Surrogate-model predictions for materials that may not exist (not first-principles results).

We ran ML-r²SCAN+U on KCu3AgIO8 in R3 and found that its mh is 5.3 m_0.